Machine-learning estimates, not calculations

We ran estimated r2SCAN+rVV10 on I4/mcm Ir3Si(001) on P63/m Nb3Te4(10-10) and found that its work of separation (WoS) is 2.42 J/m².

We ran estimated r2SCAN+rVV10 on La<sub>2</sub>BiO<sub>2</sub>(103)/PrMg(110) and found that its work of separation (WoS) is 1.43 J/m².

We ran estimated r2SCAN+rVV10 on β-W(110)/Ta<sub>3</sub>Al<sub>2</sub>C(110) and found that its work of separation (WoS) is 5.54 J/m².

We ran estimated r2SCAN+rVV10 on ZrRh<sub>3</sub>(110)/hexagonal La(0001) and found that its work of separation (WoS) is 4.33 J/m².

When VRh<sub>3</sub>(100)/LuMg(100) is calculated with estimated r2SCAN+rVV10, the work of separation (WoS) is 4.49 J/m².

We ran estimated r2SCAN+rVV10 on LaSb(100)/TaB(111) and found that its work of separation (WoS) is 2.12 J/m².

When V<sub>2</sub>AlC(0001)/Ba<sub>2</sub>ZrS<sub>4</sub>(001) is calculated with estimated r2SCAN+rVV10 (remark: this method failed a lab check: work of separation), the work of separation (WoS) is 1.97 J/m².

We ran estimated r2SCAN+rVV10 on Mo<sub>2</sub>C(111)/Mo<sub>3</sub>Ge(100) and found that its work of separation (WoS) is 4.81 J/m².

We ran estimated r2SCAN+rVV10 on Sr<sub>2</sub>Nb<sub>5</sub>O<sub>9</sub>(001)/hexagonal CdS(10-10) (remark: this method failed a lab check: work of separation) and found that its work of separation (WoS) is 1.05 J/m².

We ran estimated r2SCAN+rVV10 on TmIn<sub>3</sub>(111)/Si(111) (remark: this method failed a lab check: work of separation) and found that its work of separation (WoS) is 2.31 J/m².

When Tc(0001)/LaRh<sub>2</sub>(111) is calculated with estimated r2SCAN+rVV10, the work of separation (WoS) is 3.21 J/m².

When PtTe(0001)/Cu<sub>3</sub>Au(111) is calculated with estimated r2SCAN+rVV10, the work of separation (WoS) is 1.34 J/m².